Estimates, from a fitted model

For each compound: ML-estimated highest phonon frequency [cm⁻¹]; ML-estimated atomic volume [Å³]
Mg3Ta2MnO9 (magnesium tantalum manganese oxide): 830 11.05
AgN4O10: 1700 12.80
Cm Ga3SbSe3: 270 25.6
YbSbSe4: 230 26.3
Sr0.95Ba0.05H2MoO5: 2100 12.59
Ca3LaNb3O12 (calcium lanthanum niobium oxide): 840 13.03
Ca2ZnMoO6: 800 11.66
CoTeSn: 260 20.3
Immm Ca6Mg7F26: 520 12.51
Zn3Si2Te6: 440 29.1
Ba2MoO5: 870 15.92
Au2CuO4 (gold copper oxide): 670 12.43
Hg2WCl6 (mercury tungsten chloride): 390 26.5
CaBaF4: 360 16.40
AlMoFO4: 1000 12.86
intermetallic Lu4Ni0.75Co0.25Cd: 190 24.1